1. Sr2Zr6Ga2Co7Ru3 in C2/m: ML-r²SCAN ω_p 1.98 eV
2. amorphous SiO₂/HfO₂ stack with an oxide layer whose cations are 75% radium and 25% vanadium: ML-r²SCAN (remark: a learned potential made the glass; this method failed a lab check; the HfO2 is largely crystalline) Vth change -1.015 V
3. CoAl (110) deposited on Sc₂O₃ (110): ML-r²SCAN+rVV10 (remark: this method failed a lab check) ideal work of separation 1.27 J/m^2
4. Cu₂Sb/H-terminated diamond (111) metal-semiconductor junction: ML-r²SCAN energy per unit interface area -0.45 J/m^2
5. ReO₃/3C-SiC (100) metal-semiconductor junction: ML-r²SCAN with HSE06 band edges (remark: this method failed a lab check) n-SBH 0.49 eV
6. film of tetragonal MoSi₂ (001) on thortveitite-type In₂Si₂O₇ (110), coincidence cell 2: ML-r²SCAN+rVV10 with HSE06 band edges (remark: this method failed a lab check) n-SBH 0.36 eV
7. In0.125Al0.875Sb/Zn0.9375Mg0.0625Te on GaSb(001): ML-HSE06 with spin–orbit coupling (remark: this method failed a lab check) band offset CBM(second layer) − CBM(first layer) 0.07 eV
8. Ba₃Ta₂S₈(011̄5) slab in R3̄m, no. 166: ML-r²SCAN+rVV10 ionization potential 5.95 eV
9. TiAl₃/BAs (001) metal-semiconductor junction: ML-r²SCAN energy per unit interface area 1.20 J/m^2
10. Cd₂MgSe₃ in Imm2, no. 44: ML-HSE06 formation energy per atom -0.98 eV per atom
11. La3Al6Zn2Ag4 in Fmm2: ML-r²SCAN predicted electronic band gap 0.00 eV
12. Ca₂TiO₄ in Cc, no. 9, neutral missing oxygen atom, at the O-rich extreme: ML-r²SCAN energy of formation 6.03 eV